# Output of a DFT surrogate for possibly hypothetical materials (not simulated directly)

With ML-r2SCAN shifted to the HSE06 gap, we obtain for orthorhombic WZnAlSr2N5 (Pmn2_1) an ideal solar cell efficiency for a 0.5 μm thick absorber with direct absorption only of 1.5 %.

Calculations on Sc3Fe3Ge2N3 (P-3) with ML-r2SCAN yield an abs((N_↑ − N_↓)/(N_↑ + N_↓)) at E_F of 1.2 %.

Calculations on the (0001) surface of trigonal ZrCaTeO6 (P312) (from the bulk band edges) with ML-r2SCAN yield a conduction band minimum below the vacuum level of 2.34 eV.

Calculations on the (001) surface of triclinic GaScBa3N4 (P-1) (from the bulk band edges) with ML-r2SCAN yield a conduction band minimum below the vacuum level of 0.29 eV.

With ML-r2SCAN, we obtain for orthorhombic AuPd5La6 (Immm) a product of resistivity and electron mean free path along the most favourable axis of 11.1 ×10⁻¹⁶ Ω m².

With ML-r2SCAN, we obtain for monoclinic PdHgF4 (P2_1/c) a cohesive energy per atom of 2.86 eV atom⁻¹.

With ML-HSE06, we obtain for Tm3Nb2Sb5Se2 (I4/mmm) (remark: 4f levels left out) an estimated band gap in the presence of spin-orbit coupling of 0.00 eV.

With ML-r2SCAN+rVV10 shifted to the HSE06 gap, we obtain for rhombohedral Cu3Cs3P2 (R-3m) an ideal solar cell efficiency for a 0.5 μm thick absorber with direct absorption only of 19.8 %.

With ML-HSE06, we obtain for La6CoBi3Pb4O20 (P4mm) an electronic zero-frequency reflectivity R(0) of 0.146.

With ML-r2SCAN, we obtain for triclinic Ti2O9Nb2 (P-1) a vib. free energy (298 K) of 50 meV/atom.

Calculations on cubic Al3GeBiS6 (I2_13) with ML-r2SCAN+rVV10 yield a magnetic moment of 0.000 μ_B/atom.

With ML-r2SCAN, we obtain for cubic Ti8Y2Sb3As21 (Im-3) a transverse speed of sound of 3.01 km s⁻¹.